Approximate values from a learned model for known or invented materials.

ML-HSE06+D3 run on RhCsI in R3m finished: E_form = -0.58 eV atom⁻¹